These calculated values have been blurred a little, so none is exact

[approximate HSE06] wurtzite GaN (space group P63mc), B on the Ga site beside As substituting for N (remark: As_N–B_Ga(+4) may not be converged): +4/+2 charge-state transition energy above the VBM = 0.22 eV
[approximate HSE06] diamond cubic Si (space group Fd-3m), Au_Si-Se_Si pair: CBM-referenced depth of ε(+1/0) = 0.97 eV
[approximate HSE06] β-Ga2O3 (space group C2/m), Ca_Ga-Fe_Ga pair: binding energy (attraction positive) for Ca_Ga(-1) + Fe_Ga(0) → Ca_Ga–Fe_Ga(-1) = -0.06 eV
[approximate HSE06] α-quartz SiO2, Mg_Si-N_O pair (remark: Mg_Si–N_O can rearrange into a lower defect; the host may rearrange around Mg_Si(0)): charge-neutral pair binding energy = 2.68 eV
[approximate HSE06] bixbyite In2O3, Ge at an In site next to a F atom at an interstitial site (remark: Ge_In–F_i can rearrange into a lower defect; F_i can rearrange into a lower defect): energy released by the reaction Ge_In(+1) + F_i(-1) → Ge_In–F_i(0) = 0.45 eV
[approximate HSE06] θ-Al2O3, Ga in place of one Al atom next to substitutional N on the O sublattice: transition level above valence band (0/-1) = 2.61 eV
[approximate HSE06] InGaZnO4 (space group P2/m), nearest-neighbour pair of F at a site normally held by O and F substituting for O, an ordered alloy: binding energy of the +2 complex = 0.21 eV
[approximate r2SCAN] HfO2 (space group Pca21), vacancy-assisted Ti on Hf sites (with V_Hf), q = -4, polar orthorhombic: long-range migration barrier (along [0 0 1]) = 1.97 eV